Formula; Symmetry; Method; Refractive index
tetragonal Ba4C2LiO10V; I-42m; ML-DFT (r2SCAN); 1.87
triclinic HIn2La2NaO6; P1; ML-hybrid DFT (HSE06); 2.02
trigonal HfMo3S16Se16W9Zr3; P3m1; ML-hybrid DFT (HSE06); 3.19
Na3FeO3; P21/c; ML-r²SCAN+U and HSE06; 1.72
monoclinic Al2F10HLa; P21/m; ML-hybrid DFT (HSE06); 1.426
tetragonal N2PRh; I-42d; ML-r²SCANh, of the electrons alone, at long wavelengths; 3.07
monoclinic NiO8P2Ti; P21/m; ML-hybrid DFT (HSE06); 1.84
orthorhombic sodium ozonide; Imm2; ML-r²SCAN and HSE06; 1.504